Estimated by a model fitted to DFT

formula & theory & remark & work of separation [J/m²] \\
\hline
cubic Fe(100)/orthorhombic YGe(111) interface & estimated r2SCAN+rVV10 & - & 3.27 \\
Pm-3m VIr3(111) on Fm-3m Co2FeAl(111) & estimated r2SCAN+rVV10 & - & 4.62 \\
Li(110) bonded to InTaO$_4$(010) (wolframite structure) & estimated r2SCAN+rVV10 & this method failed a lab check: a work of adhesion's change between two substrates & 2.47 \\
Ti(0001) on InTaO4(−111) (wolframite structure) & estimated r2SCAN+rVV10 & this method failed a lab check: a work of adhesion's change between two substrates & 3.61 \\
orthorhombic InOF(100)/trigonal BeF$_2$(10-11) interface & estimated r2SCAN+rVV10 & - & 1.24 \\
cubic KF(100)/monoclinic Al$_2$O$_3$(100) interface & estimated r2SCAN+rVV10 & - & 0.61 \\
orthorhombic Ba$_2$PdF$_6$(100)/rhombohedral CuCrO$_2$(1-102) interface & estimated r2SCAN+rVV10 & - & 1.57 \\
tetragonal Ti$_3$Ge(110)/cubic Au(111) interface & estimated r2SCAN+rVV10 & - & 3.12 \\